Task: estimate the ML-r²SCAN+rVV10 result for IrO2 (110)/ML GaTe.
Answer: Wad (unrelaxed) 0.6 J m⁻²